# Approximate values from a learned model for real and hypothetical materials

ML-DFT-r2SCAN predicts that tetragonal Ti-Nb-Tc compound Ti3NbTc4 (I4/mmm, tetragonal) has a free-carrier plasma frequency of 6.6 eV.
ML-HSEsol gives triclinic HgTeS3 (P-1, triclinic) a low-frequency dielectric constant of 18.